# Surrogate-model predictions for materials that may not exist

AuSr (Cmcm, orthorhombic), (111) surface
functional: ML-DFT (r2SCAN)
surface energy: 0.56 J/m2

LiTlSe (Pnma, orthorhombic), (100) surface
functional: ML-DFT (r2SCAN)
surface energy: 0.19 J/m2

Mo7Mn (P4/mmm, tetragonal), (113) surface
functional: ML-DFT (r2SCAN)
surface energy: 3.06 J/m2

Al2CuY8 (C2/m, monoclinic), (130) surface
functional: ML-DFT (r2SCAN)
surface energy: 1.14 J/m2

RbBi4Se7 (C2/m), (100) surface
functional: ML-r²SCAN+rVV10
surface energy: 0.31 J/m2

Ba2CaLa8Si10O35 (P3), (10-11) surface
functional: ML-DFT (r2SCAN)
surface energy: 1.08 J/m2

AlBiO4 (C2/m, monoclinic), (001) surface
functional: ML-r²SCAN+rVV10
surface energy: 0.91 J/m2

KLaMg3Ge4Ru4 (P-62m, hexagonal), (0001) surface
functional: ML-DFT (r2SCAN)
surface energy: 0.28 J/m2

Ca4SnO4S (C2/m), (111) surface
functional: ML-DFT (r2SCAN)
surface energy: 0.58 J/m2

IrOsZrSc (F-43m, cubic), (111) surface
functional: ML-DFT (r2SCAN)
surface energy: 2.53 J/m2

In6Ni36Sn3W14 (P-4m2), (112) surface
functional: ML-DFT (r2SCAN)
surface energy: 1.94 J/m2

Bi2Rh2Sr (P4/nmm, tetragonal), (100) surface
functional: ML-DFT (r2SCAN)
surface energy: 0.67 J/m2

TaRuSr2S6 (I4/m, tetragonal), (100) surface
functional: ML-DFT (r2SCAN)
surface energy: 0.54 J/m2

KNa2P3O9 (P-1), (10-1) surface
functional: ML-DFT (r2SCAN)
surface energy: 0.34 J/m2

Sr12Mg6Al2GaCu3 (Cm), (111) surface
functional: ML-DFT (r2SCAN)
surface energy: 0.51 J/m2

BiAlTe2 (P3m1, trigonal), (01-13) surface
functional: ML-DFT (r2SCAN)
surface energy: 0.21 J/m2